Output of a DFT surrogate for materials that may not exist (not calculations)

[ML-r²SCAN+rVV10 with HSE06 band edges] Rh(001)/Si-terminated La2SiO5(010): electron barrier height = 2.7 eV
[ML-r²SCAN+rVV10 with HSE06 band edges] Cu(001)/corundum-structured In2O3(0001): electron barrier height = -0.3 eV
[ML-r²SCAN+rVV10 with HSE06 band edges] Sb(0001) on Ti-ended CaTiO3(010) (orthorhombic perovskite structure): electron barrier height = 1.0 eV
[ML-r²SCAN+rVV10 with HSE06 band edges] CuAu(101)/YAlO3(001): electron barrier height = 3.8 eV
[ML-r²SCAN+rVV10 with HSE06 band edges] V(110)/CaZrO3(001): electron barrier height = 0.9 eV
[ML-r²SCAN+rVV10 with HSE06 band edges] Co(0001) on KBr(110) (rock salt structure): electron barrier height = 2.1 eV
[ML-r²SCAN+rVV10 with HSE06 band edges] CuPd(110) on LaInO3(100) (orthorhombic perovskite structure): electron barrier height = 1.9 eV
[ML-r²SCAN+rVV10 with HSE06 band edges] Nb(110)/MgF2(101): electron barrier height = 2.7 eV